Estimates, from a fitted model

For each compound: ML-estimated formation enthalpy [eV per atom]; ML-estimated thermal conductivity κ [W/m·K]; ML-estimated melting temperature [K]; ML-estimated highest phonon frequency ω_max [cm⁻¹]
Y$_{3.6}$In$_{0.4}$Bi$_3$: -0.98, 4.78, 2081, 169
Te$_5$Ga$_3$: -0.55, 2.00, 1064, 237
ErZn$_2$: -0.44, 22.4, 1346, 188
europium trihydride (EuH$_3$): -0.55, 4.91, 961, 1495
Bi3N: 0.26, 7.1, 688, 291
Tl3SbSe4: -0.30, 0.360, 675, 219
Os$_{0.8}$Pt$_{0.2}$O$_2$: -0.98, 33.6, 1754, 769
SbSe: -0.23, 1.03, 886, 199
Sm2Gd3AlO9: -3.76, 1.87, 2290, 711
TlNi3: 0.07, 10.1, 1224, 248
Ba$_5$Si$_9$: -0.49, 5.4, 1452, 460
Li4MnO4: -2.11, 4.31, 1442, 689
ScBe$_3$FeTe$_3$S$_3$: -0.94, 2.08, 1402, 556
FBr: -0.58, 1.32, 250, 485
KPbF$_3$: -2.57, 1.10, 883, 347
Eu2Ni3Te3O12: -1.80, 2.43, 1301, 752
Ce$_2$SeO$_2$: -3.43, 3.55, 2367, 355
EuRh: -0.53, 15.2, 1422, 142
Co$_{0.4}$Fe$_{2.6}$O$_4$: -1.66, 6.9, 1661, 662
MgSi$_2$Cu: -0.12, 30.7, 1008, 399
Mg$_2$Hf: -0.01, 24.1, 1255, 266
LaCd$_2$: -0.37, 13.4, 1227, 133
BiSnBr: -0.45, 0.78, 591, 148
Ba$_2$SrC$_2$SeO$_9$: -2.36, 1.12, 1303, 1423